Rough figures, taken from calculations and perturbed at random.

We consider the fluorine–germanium complex (F_O–Ge_Al) in α-alumina, for which the approximate HSE06 binding energy (positive if they attract) (between neutral defects) is 4.18 eV.
If approximate r²SCAN is used for fluorine hopping between interstitial positions in IGZO (InGaZnO4) (P2/m, ordered crystalline, q=-1), the resulting upper bound on the migration barrier (within the (0 0 1) plane) is 1.26 eV.
The approximate r²SCAN number for the binding energy (positive if they attract) (Al_Si(-1) + B_Si(0) → Al_Si–B_Si(-1)) of the aluminum–boron complex (Al_Si–B_Si) in β-silicon nitride is about 0.74 eV.
The predicted solute-vacancy binding energy (positive if they attract) for vacancy-assisted diffusion of substitutional manganese on ruthenium sites in ruthenium (Ru), using approximate r²SCAN, is about 0.12 eV.
The short answer is that the approximate HSE06 transition level above valence band (-2/-3) for Al vacancy in zinc-blende AlAs (F-43m) (remark: v_Al can rearrange into a lower defect) is about 1.43 eV.
For the upper bound on the migration barrier (in all three dimensions) of S migration by the interstitial mechanism in Ga2O3 (C2/m, β-phase, charge +2), approximate r²SCAN yields about 1.9 eV.
In this work, the transition level above valence band (-2/-3) for the boron–vacancy complex (B_C–V_C) in diamond (carbon) (remark: B_C–v_C(-3) may not be converged) at the approximate r²SCAN level is 5.03 eV.
At the approximate r2SCAN+rVV10 level, the unrelaxed work of separation for the Au(100)/1L MoS2 contact is about 0.75 J/m².
The approximate r2SCAN+rVV10 with HSE06 band edges conduction offset (film less substrate) for F-43m CdS(110) on Fd-3m Bi2Sn2O7(110) is about -0.11 eV.
